Properties predicted by machine learning:

Formula  Symmetry  Method  Bulk resistivity at room temperature [μΩ-cm]
intermetallic Sr2Pd2Ag15  No. 166  ML-r2SCAN meta-GGA  7.5
intermetallic LiAuAl  No. 187  ML-r2SCAN meta-GGA  9.9